Estimated by a model fitted to DFT

| Formula | Symmetry | Case | Method | Remark | Result |
|---|---|---|---|---|---|
| diamond-cubic Ge | Fd-3m | As on Ge's site next to Lu on Ge's site | ML-HSE06 | - | pairing energy for As(Ge)^• + Lu(Ge)′ → (As(Ge)–Lu(Ge))^× (positive if bound) 0.8 eV |
| h-boron nitride | #194 | H(i)-Fe(i) associate | ML-estimated HSE06 | - | pairing energy for Fe(i)^× + H(i)′ → (Fe(i)–H(i))′ (positive if bound) 0.77 eV |
| diamond cubic Si | Fd-3m | S on Si's site next to interstitial F | ML-estimated HSE06 | - | pairing energy for EF at midgap (positive if bound) 1.53 eV |
| zinc-blende ZnS | - | V(Zn)-Y(Zn) associate | ML-predicted HSE06 | - | pairing energy for Y(Zn)^• + V(Zn)′′ → (Y(Zn)–V(Zn))′ (positive if bound) 1.19 eV |
| alpha-calcium fluoride | - | P(F)-O(F) associate | estimated HSE06 | - | pairing energy for neutral defects (positive if bound) 2.05 eV |
| zincite (zinc oxide) | - | Sc(Zn)-Cl(O) associate | ML-estimated HSE06 | - | pairing energy for EF at the CBM (positive if bound) -0.75 eV |
| cubic Y2O3 | Ia-3 | Mo on Y's site next to a vacancy of O | estimated HSE06 | - | pairing energy for neutral defects (positive if bound) 0.84 eV |
| rhombohedral lanthanum aluminate | #167 | Nb(La)-Ca(La) associate | surrogate HSE06 | - | pairing energy for neutral defects (positive if bound) 3.91 eV |
| alpha-quartz GeO2 | P3121 | S on O's site next to interstitial Li | surrogate HSE06 | - | pairing energy for Fermi level at the host's own trapped hole's level (positive if bound) -1.14 eV |
| wurtzite aluminum nitride | - | C(i)-Si(Al) associate | ML-estimated HSE06 | - | pairing energy for Si(Al)^• + C(i)^× → (Si(Al)–C(i))^• (positive if bound) 0.48 eV |
| alpha-Al2O3 | R-3c | Mg on Al's site next to Se on O's site | ML-predicted HSE06 | - | pairing energy for Mg(Al)′ + Se(O)^•• → (Mg(Al)–Se(O))^• (positive if bound) 1.35 eV |
| zinc-blende gallium antimonide | - | Na(i)-F(Sb) associate | ML-estimated HSE06 | - | pairing energy for neutral defects (positive if bound) 0.89 eV |
| MgO | Fm-3m | Ag on Mg's site next to interstitial H | ML-estimated HSE06 | shallow levels aren't counted | (2-/0) thermodynamic transition level above the valence band edge 5.43 eV |
| 2H-molybdenum disulfide | - | Nb(Mo)-F(S) associate | estimated HSE06 | - | pairing energy for neutral defects (positive if bound) 1.35 eV |
| ferroelectric orthorhombic hafnium oxide | - | pair made of interstitial vanadium and substitutional W on the Hf site | ML-predicted HSE06 | - | pairing energy for W(Hf)′ + vanadium(i)^× → (W(Hf)–vanadium(i))′ (positive if bound) 1.24 eV |
| beta-Ga2O3 | C2/m | Be on Ga's site next to Sc on Ga's site | ML-HSE06 | - | pairing energy for Be(Ga)^× + Sc(Ga)^× → (Be(Ga)–Sc(Ga))^× (positive if bound) 0.09 eV |
| SiC | F-43m | Sn migration by the interstitial mechanism, 3C, charge +1 | ML-r²SCAN | - | migration barrier 3.19 eV |
| ordered Hf0.5Zr0.5O2 | #7 | V(O)-W(Hf) associate, an ordered alloy | ML-HSE06 | - | pairing energy for EF at midgap (positive if bound) -0.09 eV |
| diamond (carbon) | - | O(i)-Mg(C) associate | estimated HSE06 | shallow levels aren't counted | (0/+) thermodynamic transition level below the conduction band edge 4.09 eV |
| bixbyite indium oxide | - | V(O)-Mo(In) associate | ML-estimated HSE06 | - | pairing energy for Mo(In)^••• + V(O)^•• → (Mo(In)–V(O))^••••• (positive if bound) -1.91 eV |
| α-quartz SiO2 | P3221 | As on Si's site next to B on Si's site | surrogate HSE06 | shallow levels aren't counted | (2-/0) thermodynamic transition level above the valence band edge 5.4 eV |
| rutile tin dioxide | #136 | Sc(Sn)-S(O) associate | ML-predicted HSE06 | shallow levels aren't counted | (-/+) thermodynamic transition level above the valence band edge 1.88 eV |
| monoclinic zirconia | - | Co(i)-Y(Zr) associate | ML-estimated HSE06 | - | pairing energy for EF at the CBM (positive if bound) 0.08 eV |
| alpha-tin monoxide | #129 | Sr(Sn)-Mg(Sn) associate | surrogate HSE06 | - | pairing energy for neutral defects (positive if bound) 0.14 eV |
| hafnium silicate (HfSiO4) | #141 | As hopping between interstitial positions, zircon-type, q = +1 | ML-predicted r²SCAN | - | migration barrier 0.7 eV |
| TaC | Fm-3m | Sb migration by the vacancy mechanism, rock-salt, on Ta's site, paired with a vacancy of Ta | surrogate r²SCAN | - | migration barrier 4.66 eV |
| zinc-blende cadmium telluride | - | Ta(Cd)-S(Te) associate | estimated HSE06 | - | pairing energy for S(Te)^× + Ta(Cd)^• → (S(Te)–Ta(Cd))^• (positive if bound) 0.1 eV |
| 2H-tungsten diselenide | #194 | H(i)-Si(W) associate | estimated HSE06 | - | pairing energy for neutral defects (positive if bound) 1.55 eV |
| zinc-blende Si0.5Ge0.5 | #216 | N(i)-Y(Ge) associate, an ordered alloy | estimated HSE06 | shallow levels aren't counted | (0/+) thermodynamic transition level above the valence band edge 0.05 eV |
| zinc-blende indium phosphide | - | O(P)-As(In) associate | surrogate HSE06 | shallow levels aren't counted | (-/0) thermodynamic transition level below the conduction band edge 0.04 eV |
| 2H-WS2 | P63/mmc | Al on W's site next to Cd on W's site | ML-estimated HSE06 | shallow levels aren't counted | (-/0) thermodynamic transition level above the valence band edge 0.02 eV |
| wurtzite gallium nitride | #186 | Ge(Ga)-Ba(Ga) associate | surrogate HSE06 | - | pairing energy for Ba(Ga)^• + Ge(Ga)^• → (Ba(Ga)–Ge(Ga))^•• (positive if bound) -0.07 eV |